| Crystal | Space group | System | Method | Remark | Result |
|---|---|---|---|---|---|
| Ag₃AuCaCd₉Na | P-3m1 | - | ML-r2SCAN, quasi-harmonic to first order | - | direction-averaged linear expansion coefficient α_L(300 K) computed with the r2SCAN functional 23 ppm/K |
| GdYO3 | Pnma | Y vacancy, in the growth that favours it most | ML-r2SCAN with HSE06 band edges | further charges may be stable | formation energy with the Fermi level at midgap -0.2 eV |
| Al₂Li₅Mg₂NO₆ | P3₁ | - | ML-PBE0 | - | ε_inf 2.9 |
| cadmium iron vanadium oxide (CdFe₄V₂O₁₂) | P1 | - | ML-r2SCAN+U | without LO-TO splitting | highest phonon wavenumber at q = 0 (without LO–TO splitting) 887 1/cm |
| cubic KMgF₃(110) on an orthorhombic Ca₂Si(100) substrate | - | - | ML-r2SCAN+rVV10 with HSE06 band edges | - | valence band lineup (KMgF₃ measured from Ca₂Si) -7.2 eV |
| Rb3V3O8 | P-3m1 | Ca on Rb's site, in the growth that favours it most | ML-r2SCAN with HSE06 band edges | further charges may be stable | formation energy with the Fermi level at midgap 0.5 eV |
| Ag₅Cl₁₈K₂SrY₃ | P-1 | - | ML-r2SCAN+rVV10 | - | bulk modulus B_0 24 GPa |
| Ba₂Ca₃O₂₆Te₄Zn₉ | P-1 | neutral point defect V(O), O-rich regime | ML-r2SCAN | - | E_f 2.7 eV |